compound & space group & method & R at λ = 633 nm [%] \\
\hline
La12Cu6In & P-1 & ML-r2SCAN & 65 \\
V6ScGa5 & Cmmm & ML-r2SCAN & 52 \\
LiCo6Ge6 & P6/mmm & ML-r2SCAN & 48 \\
Ba3Pd4Al2 & C2/m & ML-r2SCAN & 55 \\
Pd2Mg5Al5 & C2/m & ML-r2SCAN & 70 \\
Gd2IrO5 & Immm & ML-r2SCAN & 15 \\
Sc2Pt3Al4Ge & P-4m2 & ML-r2SCAN & 57 \\
Zr12V10CuPt & C2/m & ML-r2SCAN & 56 \\
Hf42MnCo18Ir7 & Immm & ML-r2SCAN & 54 \\
Zn3SiPt5O3 & Cmmm & ML-r2SCAN & 50 \\
Ti2Mn2GaCu6Ru & Cm & ML-r2SCAN & 56 \\
CeNi2Ge2 & I4/mmm & ML-r2SCAN & 46 \\
NaCo5S8 & F-43m & ML-r2SCAN & 39 \\
MnNi3Te15Ir3 & P3m1 & ML-r2SCAN & 55 \\
ordered BaCd0.5Mg1.5 & Cm & ML-r2SCAN & 62 \\
Y9Mo2Pt3Au2 & I-42m & ML-r2SCAN & 55 \\
Ge8PdCu2 & Fmmm & ML-r2SCAN & 60 \\
Pd2RuTe6 & P-31m & ML-r²SCAN+rVV10 & 63 \\
Sr3YAl8 & R3m & ML-r2SCAN & 57 \\
Sc4PdRh4Au & R32 & ML-r2SCAN & 55 \\
YAl11Ga & C2/m & ML-r2SCAN & 84 \\
Zn3Fe7Si4 & P3 & ML-r2SCAN & 52 \\
Sc8Cu3As4Au & Fm-3m & ML-r2SCAN & 36 \\
ZnTl5Al4 & C2/m & ML-r2SCAN & 80 \\